Q: What does ML-r2SCAN give for Mn2Se3 in C2/m?
A: The resistivity × MFP along the best axis is 32.4 ×10⁻¹⁶ Ω m².

Task: estimate the ML-r2SCAN result for BaY3(CaO3)4 in R32.
Answer: resistivity × MFP along the best axis 85 ×10⁻¹⁶ Ω m²